Task: estimate the ML-hybrid DFT (HSE06) result for amorphous GeAsTe (atomic ratio Ge:As:Te = 24:15:61) (remark: a learned potential made the glass).
Answer: predicted band gap excluding tail states 1.30 eV

Task: estimate the ML-DFT (r2SCAN) result for amorphous Al56Si39Sn5 oxide (remark: a learned potential made the glass).
Answer: predicted Eg (with band tails) 3.90 eV

Q: What does ML-DFT (r2SCAN) give for amorphous Si22.7Sc12.8O64.5 (remark: a learned potential made the glass)?
A: The predicted Eg (with band tails) is 4.31 eV.

Q: What does ML-hybrid DFT (HSE06) give for amorphous GeSbTeS (atomic ratio Ge:Sb:Te:S = 32:21:40:7) (remark: a learned potential made the glass)?
A: The predicted band gap excluding tail states is 1.27 eV.

Q: What does ML-r2SCAN+D3 give for amorphous GeSeS (atomic ratio Ge:Se:S = 30:14:56) (remark: a learned potential made the glass)?
A: The predicted band gap excluding tail states is 2.23 eV.

Task: estimate the ML-r2SCAN+D3 result for amorphous SiAsS (atomic ratio Si:As:S = 4:9:87) (remark: a learned potential made the glass).
Answer: predicted band gap excluding tail states 2.43 eV

Task: estimate the ML-r2SCAN+D3 result for amorphous GaS (atomic ratio Ga:S = 67:33) (remark: a learned potential made the glass).
Answer: predicted band gap excluding tail states 1.77 eV

Task: estimate the ML-r2SCAN+D3 result for amorphous GeTeSe (atomic ratio Ge:Te:Se = 5:26:69) (remark: a learned potential made the glass).
Answer: predicted band gap excluding tail states 1.24 eV

Task: estimate the ML-hybrid DFT (HSE06) result for amorphous GaSiSeS (atomic ratio Ga:Si:Se:S = 9:3:20:68) (remark: a learned potential made the glass).
Answer: predicted band gap excluding tail states 2.44 eV

Q: What does ML-r2SCAN+D3 give for amorphous Ge40Te52Se8 (remark: a learned potential made the glass)?
A: The predicted band gap excluding tail states is 0.96 eV.

Task: estimate the ML-r2SCAN+D3 result for amorphous As25Ga17Ge23Se35 (remark: a learned potential made the glass).
Answer: predicted band gap excluding tail states 1.48 eV

Q: What does ML-hybrid DFT (HSE06) give for amorphous Ge22.3Ti11O66.7 (remark: a learned potential made the glass)?
A: The predicted Eg (with band tails) is 4.57 eV.

Task: estimate the ML-DFT (r2SCAN) result for amorphous Si73Y14La13 oxide (remark: a learned potential made the glass).
Answer: predicted Eg (with band tails) 4.59 eV

Q: What does ML-DFT (r2SCAN) give for amorphous Si25.2Al7.8Ba2.5O64.5 (remark: a learned potential made the glass)?
A: The predicted Eg (with band tails) is 4.54 eV.

Q: What does ML-r2SCAN+D3 give for amorphous Te-Sb-Si (19 at.% Sb and 11 at.% Si, balance Te) (remark: a learned potential made the glass)?
A: The predicted band gap excluding tail states is 1.03 eV.

Task: estimate the ML-hybrid DFT (HSE06) result for amorphous Si30.3Sr4.5O65.2 (remark: a learned potential made the glass).
Answer: predicted Eg (with band tails) 5.52 eV

Q: What does ML-DFT (r2SCAN) give for amorphous Si17.1Y16.8Mg3.4O62.8 (remark: a learned potential made the glass)?
A: The predicted Eg (with band tails) is 4.59 eV.

Q: What does ML-r2SCAN+D3 give for amorphous AsTe3 (remark: a learned potential made the glass)?
A: The predicted band gap excluding tail states is 0.90 eV.

Q: What does ML-DFT (r2SCAN) give for amorphous Si24.8La9.4Sc3.4O50N12.5 (remark: a learned potential made the glass)?
A: The predicted Eg (with band tails) is 3.51 eV.

Q: What does ML-DFT (r2SCAN) give for amorphous Si64Al28Ti8 oxide (remark: a learned potential made the glass)?
A: The predicted Eg (with band tails) is 3.26 eV.

Q: What does ML-r2SCAN+D3 give for amorphous AlGeSeS (atomic ratio Al:Ge:Se:S = 9:36:15:40) (remark: a learned potential made the glass)?
A: The predicted band gap excluding tail states is 1.92 eV.

Q: What does ML-r2SCAN+D3 give for amorphous GaSbS (atomic ratio Ga:Sb:S = 19:24:57) (remark: a learned potential made the glass)?
A: The predicted band gap excluding tail states is 1.73 eV.

Task: estimate the ML-DFT (r2SCAN) result for amorphous Si87Ti7Mg6 oxynitride with 28% N (remark: a learned potential made the glass).
Answer: predicted Eg (with band tails) 2.21 eV

Q: What does ML-hybrid DFT (HSE06) give for amorphous GeSiSeS (atomic ratio Ge:Si:Se:S = 12:14:16:58) (remark: a learned potential made the glass)?
A: The predicted band gap excluding tail states is 3.07 eV.

Q: What does ML-hybrid DFT (HSE06) give for amorphous SiAsSbSeS (atomic ratio Si:As:Sb:Se:S = 14:34:8:8:36) (remark: a learned potential made the glass)?
A: The predicted band gap excluding tail states is 2.34 eV.

Q: What does ML-hybrid DFT (HSE06) give for amorphous AsSbSe (atomic ratio As:Sb:Se = 21:5:74) (remark: a learned potential made the glass)?
A: The predicted band gap excluding tail states is 2.00 eV.

Task: estimate the ML-DFT (r2SCAN) result for amorphous Ge63Ta21Al16 oxynitride with 21% N (remark: a learned potential made the glass).
Answer: predicted Eg (with band tails) 2.85 eV

Q: What does ML-hybrid DFT (HSE06) give for amorphous Si32.7Mg2.5O59N5.8 (remark: a learned potential made the glass)?
A: The predicted Eg (with band tails) is 5.19 eV.

Task: estimate the ML-hybrid DFT (HSE06) result for amorphous Ge22.5Mg13Al2.7O61.9 (remark: a learned potential made the glass).
Answer: predicted Eg (with band tails) 4.56 eV

Task: estimate the ML-DFT (r2SCAN) result for amorphous Si22.1La13.5O64.4 (remark: a learned potential made the glass).
Answer: predicted Eg (with band tails) 4.56 eV

Q: What does ML-hybrid DFT (HSE06) give for amorphous Sb38Se46Te16 (remark: a learned potential made the glass)?
A: The predicted band gap excluding tail states is 1.59 eV.

Task: estimate the ML-DFT (r2SCAN) result for amorphous Ga21.2La18.8O60 (remark: a learned potential made the glass).
Answer: predicted Eg (with band tails) 3.72 eV